# Output of a DFT surrogate for real and hypothetical materials (not simulated directly)

Q: What does ML-DFT-r2SCAN give for Sc₄Cu₈AgPd₂₅Au₂ (R3m)?
A: The incompressibility is 164 GPa.